Surrogate-model predictions

| Crystal | Symmetry | Case | Method | Remark | Result |
|---|---|---|---|---|---|
| cubic In₂O₃ | - | complex formed by a P-on-O substitution and a La-on-In substitution | ML-HSE06 | shallow levels aren't counted | transition level (+1/−1) below Ec 0.29 eV |
| sphalerite (ZnS) | - | complex formed by a S vacancy and a Re-on-Zn substitution | ML-HSE06 | shallow levels aren't counted | transition level (+3/+1) below Ec 2.54 eV |
| tetragonal SrTiO₃ | I4/mcm | complex formed by interstitial Fe and a Mg-on-Sr substitution | surrogate HSE06 | shallow levels aren't counted | double donor level (+2/+1) below Ec 1.67 eV |
| monoclinic ZrO2 | P21/c | C on Zr's site next to In on Zr's site | estimated HSE06 | shallow levels aren't counted | triple donor level (+3/+2) below Ec 4.97 eV |
| alpha-quartz GeO₂ | - | complex formed by interstitial Co and a Cl-on-O substitution | ML-predicted HSE06 | shallow levels aren't counted | transition level (+2/0) below Ec 1.5 eV |
| A-type La₂O₃ | - | complex formed by a Nb-on-La substitution and a F-on-O substitution | surrogate HSE06 | shallow levels aren't counted | double acceptor level (−1/−2) below Ec 0.32 eV |
| 4H-SiC | P63mc | Ag on Si's site next to vanadium (V, which isn't a vacancy) on Si's site | estimated HSE06 | shallow levels aren't counted | donor level (+1/0) below Ec 2.73 eV |
| Ga1 In1 O4 Zn1 | P2/m | complex formed by an O vacancy and a Sc-on-Zn substitution, an ordered alloy | ML-estimated HSE06 | shallow levels aren't counted | transition level (+3/+1) below Ec 0.75 eV |
| h-BN | P63/mmc | F on N's site next to Na on B's site | surrogate HSE06 | shallow levels aren't counted | donor level (+1/0) below Ec 3.39 eV |
| Al1 N1 | - | complex formed by a Ta-on-Al substitution and a Cl-on-N substitution | ML-estimated HSE06 | shallow levels aren't counted | acceptor level (0/−1) below Ec 0.22 eV |
| Hf1 O4 Zr1 | Pc | complex formed by a Se-on-O substitution and an Al-on-Zr substitution, an ordered alloy | ML-estimated HSE06 | shallow levels aren't counted | transition level (+5/+3) below Ec 4.33 eV |
| monoclinic HfO₂ | - | complex formed by interstitial Li and interstitial Cu | surrogate HSE06 | shallow levels aren't counted | transition level (+2/0) below Ec 1.17 eV |